Estimated by a model fitted to DFT

crystal, functional, remark, result
hexagonal LiPd(10-10) deposited on cubic SrO(100), ML-predicted r2SCAN+rVV10, this method failed a lab check: work of separation, interface separation energy 1.02 J/m^2
orthorhombic YGe3(010) deposited on rhombohedral CuRhO2(01-12), ML-predicted r2SCAN+rVV10, this method failed a lab check: work of separation, interface separation energy 3.25 J/m^2
TiAl(101)–Ti-terminated 312 MAX-type Ti3AlC2(0001) interface, ML-predicted r2SCAN+rVV10, "this method has passed no lab check, and failed one on pairs that react", work of interfacial separation per unit area 3.92 J/m^2
tetragonal CoSn2(101) deposited on orthorhombic Cs2S3(110), ML-predicted r2SCAN+rVV10, this method failed a lab check: work of separation, interface separation energy 0.39 J/m^2
1T-PtTe2(0001) deposited on trigonal InSiTe3(0001), ML-predicted r2SCAN+rVV10, this method failed a lab check: work of separation, interface separation energy 0.41 J/m^2
orthorhombic Pd3S(001) deposited on cubic TiN(100), ML-predicted r2SCAN+rVV10, -, interface separation energy 1.82 J/m^2
trigonal Co2AlSi2(0001) deposited on hexagonal TaB2(10-12), ML-predicted r2SCAN+rVV10, -, interface separation energy 3.15 J/m^2
B2 YAg(100) deposited on tetragonal Ti5Te4(110), ML-predicted r2SCAN+rVV10, -, interface separation energy 1.76 J/m^2